Properties predicted by machine learning for materials that may not exist (not simulated directly)

* AuAlMo₂O₈ (C2/c): ML-r²SCAN formation energy per atom -2.02 eV atom⁻¹
* Na(110) on ReB2(11−20) (rhenium diboride structure): ML-r²SCAN+rVV10 (remark: this method failed a lab check) W_sep 1.77 J/m²
* Pd₃Sn (Pm3̄m), Pd–Sn antisite pair, charge: 0: ML-r²SCAN formation energy of a close antisite pair 1.85 eV
* melt-quenched amorphous Se₄₂S₃₃Sb₂₅: an ML model of a learned potential mass density 4.30 g/cc